Estimated by a model fitted to DFT

compound	method	remark	result
tetragonal Nb3B2(100) on orthorhombic PtO2(110)	ML-r2SCAN+rVV10	this method failed a lab check: work of separation	work of separation (WoS) 5.4 J/m^2
Zr(0001)/ZrN(001) (rock salt type)	ML-r2SCAN+rVV10	this method has passed no lab check, and failed one on pairs that react	interfacial cleavage energy 2.98 J/m^2
Cmcm Y3Ge4(001) on I41/a CaZnF4(001)	ML-r2SCAN+rVV10	this method failed a lab check: work of separation	work of separation (WoS) 1.53 J/m^2
cubic LaPt2(100) on orthorhombic K2Se3(010)	ML-r2SCAN+rVV10	this method failed a lab check: work of separation	work of separation (WoS) 2.48 J/m^2
cubic MgAu(110) on trigonal Mg3Sb2(10-11)	ML-r2SCAN+rVV10	this method failed a lab check: work of separation	work of separation (WoS) 0.93 J/m^2
Fm-3m Co2MnAl(111) on P63/mmc Nb2GaC(0001)	ML-r2SCAN+rVV10	-	work of separation (WoS) 4.89 J/m^2
CrB-type NiB(010) on orthorhombic LiC(101)	ML-r2SCAN+rVV10	this method failed a lab check: work of separation	work of separation (WoS) 0.66 J/m^2
body-centered cubic Ta(100) on cubic ZnSe(110)	ML-r2SCAN+rVV10	this method failed a lab check: work of separation	work of separation (WoS) 2.38 J/m^2